Surrogate-model predictions for real and hypothetical materials

Q: What does ML-r²SCAN with hybrid band edges give for the GaN–Tb0.7Ga0.3O1.5 interface (remark: a learned potential made the glass; this method failed a lab check; 4f levels left out)?
A: The conduction band offset (insulator minus the semiconductor) is 1.15 eV.

Q: What does ML-r²SCAN with hybrid band edges give for amorphous Ba0.7Si0.3O1.3 on SiGe (remark: a learned potential made the glass; this method failed a lab check)?
A: The conduction band offset (insulator minus the semiconductor) is 2.05 eV.